# Approximate values from a learned model for known or invented materials (not simulated directly)

[ML-r2SCAN] La2YMg2 in R-3m: universal elastic anisotropy index = 2.19
[ML-r2SCAN] Hf2MgTaGaPdPt2 in Pmmm: interband imaginary permittivity ε″ at 0.75 eV = 43.0
[ML-r2SCAN] TiRuPtAl in F-43m: reflectivity at the dip wavelength = 46.2 %
[ML-r2SCAN+rVV10 shifted to the HSE06 gap] CrS3 in P2_1/c: long-wavelength refractive index = 2.96